Estimates for ideal, clean interfaces

Q: What does ML-predicted r²SCAN+rVV10 give for the RbCaF3(100)/AlSb(100) interface?
A: The work of separation is 0.87 J/m².